Estimates for ideal, clean interfaces

I4/m Ti5Te4(100) on I41/a SrMoO4(112); ML-r2SCAN+rVV10 (remark: this method failed a lab check: work of separation); work of separation per unit area 0.38 J m-2
Cu2GeTe3 (121) [Imm2]/Bi2O2Te (112) [I4/mmm] junction; ML-r2SCAN+rVV10 (remark: this method failed a lab check: work of separation); work of separation per unit area 0.59 J m-2
FeSe2 (010) [Pnnm]/GeO2 (01-11) [P3121] junction; ML-r2SCAN+rVV10; work of separation per unit area 1.18 J m-2
Re (0001) deposited on W5Si3 (101); ML-r2SCAN+rVV10 (remark: this method has passed no lab check, and failed one on pairs that react); interface separation energy 5.04 J m-2
NiB (110) [Cmcm]/Al (111) [Fm-3m] junction; ML-r2SCAN+rVV10; work of separation per unit area 3.09 J m-2
TmAu (110) [Pm-3m]/LaNi2 (111) [Fd-3m] junction; ML-r2SCAN+rVV10; work of separation per unit area 2.21 J m-2
Ag (111) deposited on Si-ended Ti3SiC2 (0001); ML-r2SCAN+rVV10 (remark: this method has passed no lab check, and failed one on pairs that react); interface separation energy 2.19 J m-2
P6/mmm NbAu2(10-10) on I4/mmm Pt2Si(100); ML-r2SCAN+rVV10; work of separation per unit area 3.97 J m-2
Co (0001) [P63/mmc]/ScGe (111) [Cmcm] junction; ML-r2SCAN+rVV10; work of separation per unit area 2.95 J m-2
AgCd2GaS4 (100) [Pmn21]/SnO2 (100) [P42/mnm] junction; ML-r2SCAN+rVV10; work of separation per unit area 0.98 J m-2
Fm-3m Pd(111) on P6422 TaSi2(10-11); ML-r2SCAN+rVV10; work of separation per unit area 4.33 J m-2
Hf (10-10) [P63/mmc]/TaO2 (100) [P42/mnm] junction; ML-r2SCAN+rVV10; work of separation per unit area 3.64 J m-2
NdB6 (111) [Pm-3m]/MoS2 (0001) [P63/mmc] junction; ML-r2SCAN+rVV10 (remark: this method failed a lab check: work of separation); work of separation per unit area 0.44 J m-2
K (110) [Im-3m]/CuAl2 (211) [I4/mcm] junction; ML-r2SCAN+rVV10; work of separation per unit area 0.97 J m-2
Ba2BiSbO6 (01-12) [R-3]/CuAlTe2 (001) [I-42d] junction; ML-r2SCAN+rVV10; work of separation per unit area 0.85 J m-2
P63/mmc PtSb(10-10) on C2/c BiO2(100); ML-r2SCAN+rVV10 (remark: this method failed a lab check: work of separation); work of separation per unit area 0.89 J m-2